Machine-learning estimates for real and hypothetical materials (not simulated directly).

cubic Lu<sub>2</sub>O<sub>3</sub> (110) grown on cubic InSb (110), lattice match 2
functional: ML-r²SCAN+rVV10 with HSE06 band edges
valence offset (film less substrate): -2.43 eV

ilmenite-type CaSnO<sub>3</sub> (01-12) grown on tetragonal CuAlS<sub>2</sub> (101)
functional: ML-r²SCAN+rVV10 with HSE06 band edges
valence offset (film less substrate): -2.72 eV

cubic AlP (110) grown on cubic CdS (110)
functional: ML-r²SCAN+rVV10 with HSE06 band edges
valence offset (film less substrate): 0.63 eV

orthorhombic GeS (001) grown on trigonal BaZnO<sub>2</sub> (01-12)
functional: ML-r²SCAN+rVV10 with HSE06 band edges
valence offset (film less substrate): 1.99 eV

lorándite TlAsS<sub>2</sub> (001) grown on cubic PbSe (100)
functional: ML-r²SCAN+rVV10 with HSE06 band edges
valence offset (film less substrate): -1.13 eV

tetragonal Bi<sub>2</sub>O<sub>2</sub>Se (101) grown on cubic GaAs (110), lattice match 4
functional: ML-r²SCAN+rVV10 with HSE06 band edges
valence offset (film less substrate): -0.53 eV

orthorhombic K<sub>2</sub>S<sub>3</sub> (110) grown on cubic MgSe (100)
functional: ML-r²SCAN+rVV10 with HSE06 band edges
valence offset (film less substrate): 0.04 eV

I4/mmm Ba2ZrS4(001) on I-43m Ca4Al6O13(100)
functional: ML-r²SCAN+rVV10 with HSE06 band edges
valence offset (film less substrate): 1.80 eV